Estimated by a model fitted to DFT

At the ML-estimated r2SCAN+rVV10 level, the TiB (101) (Pnma)/As$_2$S$_3$ (010) (P2$_1$/c) interface (remark: this method failed a lab check: work of separation) shows a work of separation of 3.77 J/m².

At the ML-estimated r2SCAN+rVV10 level, the TiAl (001) (P4/mmm)/TaON (11$\bar{1}$) (P2$_1$/c) interface (remark: this method failed a lab check: work of separation) shows a work of separation of 3.79 J/m².

According to ML-estimated r2SCAN+rVV10, the YSi (010) (Cmcm)/BeTe (110) (F$\bar{4}$3m) interface (remark: this method failed a lab check: work of separation) has a work of separation of 0.87 J/m².

According to ML-estimated r2SCAN+rVV10, Zr (0001) on top of YAlO$_3$ (010) (remark: this method failed a lab check: a work of adhesion's change between two substrates) has a work of separation of 3.09 J/m².

According to ML-estimated r2SCAN+rVV10, Cu (001) on top of NaF (001) (remark: this method failed a lab check: a work of adhesion's change between two substrates) has a work of separation of 0.41 J/m².

According to ML-estimated r2SCAN+rVV10, the Pt (100) (Fm$\bar{3}$m)/LaAlO$_3$ (01$\bar{1}$2) (R$\bar{3}$c) interface (remark: this method failed a lab check: work of separation) has a work of separation of 1.73 J/m².

According to ML-estimated r2SCAN+rVV10, the CrB$_4$ (001) (Pnnm)/FeSe$_2$ (010) (Pnnm) interface (remark: this method failed a lab check: work of separation) has a work of separation of 2.12 J/m².

At the ML-estimated r2SCAN+rVV10 level, C2221 Y3TaO7(100) on I-42d CuAlS2(110) shows a work of separation of 1.07 J/m².

According to ML-estimated r2SCAN+rVV10, the W (110) (Im$\bar{3}$m)/KPrS$_2$ (10$\bar{1}$4) (R$\bar{3}$m) interface (remark: this method failed a lab check: work of separation) has a work of separation of 1.27 J/m².

According to ML-estimated r2SCAN+rVV10, the Cd (10$\bar{1}$0) (P6$_3$/mmc)/VRh$_3$ (100) (Pm$\bar{3}$m) interface has a work of separation of 3.28 J/m².

According to ML-estimated r2SCAN+rVV10, P4/mmm TiAlN2(001) [rock salt (100)] on R-3c Ti2O3(11-20) has a work of separation of 2.71 J/m².

According to ML-estimated r2SCAN+rVV10, the BN (110) (F$\bar{4}$3m)/CuAlS$_2$ (110) (I$\bar{4}$2d) interface has a work of separation of 1.13 J/m².

According to ML-estimated r2SCAN+rVV10, the NbP (001) (I4$_1$md)/ZrRu (100) (Pm$\bar{3}$m) interface has a work of separation of 5.94 J/m².

According to ML-estimated r2SCAN+rVV10, TiN (001) on top of YTaO$_4$ ($\bar{1}$11) (remark: this method failed a lab check: a work of adhesion's change between two substrates) has a work of separation of 1.14 J/m².

According to ML-estimated r2SCAN+rVV10, Pnma SrSnO3(010) on F-43m InP(110) has a work of separation of 1.14 J/m².

According to ML-estimated r2SCAN+rVV10, the YSi$_2$ (001) (I4$_1$/amd)/MnTe (10$\bar{1}$0) (P6$_3$/mmc) interface (remark: this method failed a lab check: work of separation) has a work of separation of 0.8 J/m².

At the ML-estimated r2SCAN+rVV10 level, the MoC (10$\bar{1}$0) (P$\bar{6}$m2)/ScNiSb (110) (F$\bar{4}$3m) interface (remark: this method failed a lab check: work of separation) shows a work of separation of 3.1 J/m².

According to ML-estimated r2SCAN+rVV10, the BaMoO$_3$ (100) (Pm$\bar{3}$m)/ScPtSb (100) (F$\bar{4}$3m) interface (remark: this method failed a lab check: work of separation) has a work of separation of 1.28 J/m².

At the ML-estimated r2SCAN+rVV10 level, the Au (111) (Fm$\bar{3}$m)/NaCl (100) (Fm$\bar{3}$m) interface (remark: this method failed a lab check: work of separation) shows a work of separation of 0.41 J/m².

According to ML-estimated r2SCAN+rVV10, the V$_3$S (110) (I$\bar{4}$2m)/ThSe$_2$ (100) (Pnma) interface (remark: this method failed a lab check: work of separation) has a work of separation of 1.27 J/m².

At the ML-estimated r2SCAN+rVV10 level, CoAl (110) on top of ReB$_2$ (11$\bar{2}$0) (remark: this method has passed no lab check, and failed one on pairs that react) shows a work of separation of 4.49 J/m².

At the ML-estimated r2SCAN+rVV10 level, the MgPd (111) (Pm$\bar{3}$m)/Sb (0001) (R$\bar{3}$m) interface shows a work of separation of 1.85 J/m².

At the ML-estimated r2SCAN+rVV10 level, the YGe$_3$ (010) (Cmcm)/YMg (100) (Pm$\bar{3}$m) interface shows a work of separation of 3.83 J/m².

At the ML-estimated r2SCAN+rVV10 level, P-3m1 CaCd2Sb2(01-11) on P63mc InN(10-10) shows a work of separation of 1.21 J/m².